All values below are estimates from a machine-learned model of what the named method would give, not calculations or measurements. Some random noise has been added.

For Pb(111) on Zr-terminated Zr<sub>2</sub>SnC(0001) with a sheet density of 4.4e14 Mn atoms per cm² trapped beneath the film (remark: this method has passed no lab check, and failed one on pairs that react), the ML-r2SCAN+rVV10 relaxed interfacial work of separation is about 2.9 J m⁻².
The binding energy (positive if they attract) (between neutral defects) obtained with ML-HSE06 for a defect pair of Sb on a lattice site and interstitial Li in Si is about -0.03 eV.
The ML-r2SCAN number for the segregation energy (negative when the best interface site is more stable than a site inside the semiconductor) of a single Pt interstitial at an interface site in the amorphous Y<sub>2</sub>O<sub>3</sub>/Si(100) stack (remark: an idealized interface; a learned potential made the glass) is -0.73 eV.
Result for the (N_O–Zr_Si) defect complex in quartz (SiO2) (P3_221), ML-HSE06 level, binding energy (neutral defects, energy released on pairing): 0.3 eV.
